Wherever a method is named below, the value is a machine-learned estimate of what it would give, not a calculation or measurement. Some random noise has been added.

ML-predicted HSE06 hybrid DFT predicts the total cluster binding energy for a dopant-vacancy complex of composition AsSi2V in diamond-cubic Ge (Fd-3m) (remark: all defects neutral) to be 1.3 eV.
The short answer is that the ML-predicted HSE06 hybrid DFT binding energy of the complex (positive = bound) for neutral pair from neutral constituents for the (Cl_Ge + Ag_i) complex in diamond-cubic Ge is 1.4 eV.
The ML-predicted HSE06 hybrid DFT binding energy E_b for neutral pair from neutral constituents (energy released on pairing) for the Cu_{Ge}–Mn_{Ge} pair in zincblende SiGe (F-43m, atomically ordered alloy) is 0.3 eV.
Within the ML-predicted HSE06 hybrid DFT approximation, the pair binding energy (neutral pair from neutral constituents, positive means attraction) for a defect pair of a Fe-for-Si substitution and a Br-for-Si substitution (Fe_Si–Br_Si) in zincblende SiGe (ordered arrangement of the alloy atoms) takes the value 1.63 eV.
ML-predicted HSE06 hybrid DFT predicts the pair binding energy for neutral defects (positive = bound) for the Ru_i–As_Si complex in zincblende SiGe (No. 216, an ordered alloy) to be about 0.1 eV.
Entry for an interstitial fluorine atom adjacent to an interstitial scandium atom (F_i–Sc_i) in zinc-blende Si0.5Ge0.5 (compositionally ordered alloy): ML-predicted HSE06 hybrid DFT complex binding energy for neutral pair from neutral constituents (energy cost of separating the pair) = 1.7 eV.
Property: E<sub>bind</sub> (neutral pair from neutral constituents, energy cost of separating the pair); system: Cd on Ge's site next to Ni on Ge's site in diamond-cubic Ge (Fd-3m); ML-predicted HSE06 hybrid DFT value: 0.67 eV.
Result for a substitutional fluorine dopant next to a sodium interstitial in diamond-cubic Ge (Fd-3m, #227), ML-predicted HSE06 hybrid DFT level, binding energy (positive if they attract) (between neutral defects): 1.7 eV.
We consider the dopant-decorated vacancy Te4V in diamond-cubic Ge (Fd-3m) after capturing an extra Ag atom between lattice sites (remark: all defects neutral), for which the ML-predicted HSE06 hybrid DFT binding energy of the added interstitial is about 2.0 eV.
For the complex binding energy for neutral pair from neutral constituents (energy released on pairing) for the W(Ge)–Nb(i) pair in Ge, the ML-predicted HSE06 hybrid DFT value is 2.40 eV.
When a complex of one vacancy and one Mg on adjoining lattice sites in diamond-cubic Ge (Fd-3m) with one Hf atom in an interstitial position attached (remark: all defects neutral) is treated with ML-predicted HSE06 hybrid DFT, the interstitial-to-cluster binding energy is 3.0 eV.
Note on a nearest-neighbor Mn(Si)–Ta(Si) pair in zinc blende Si0.5Ge0.5 (F-43m, no. 216, ordered alloy structure): binding energy (positive if they attract) (between neutral defects) with ML-predicted HSE06 hybrid DFT is about 1.27 eV.
This section concerns a zinc–carbon defect pair (Znᵢ–C_Si) in zinc-blende Si₀.₅Ge₀.₅ (F4̄3m, ordered arrangement of the alloy atoms), whose complex binding energy (neutral pair from neutral constituents, positive means attraction) in ML-predicted HSE06 hybrid DFT is 0.7 eV.
We report the ML-predicted HSE06 hybrid DFT pairing energy (neutral defects, energy released on pairing) for a defect pair of a Fe atom occupying a Ge lattice site and a Zn atom occupying a Ge lattice site (Fe_{Ge}–Zn_{Ge}) in zincblende Si0.5Ge0.5 (alloy in an ordered configuration) as about 0.5 eV.
The short answer is that the ML-predicted HSE06 hybrid DFT binding energy (positive if they attract) (between neutral defects) for the Cu-Pd pair (Cu_Ge–Pd_i) in α-Ge is 1.3 eV.
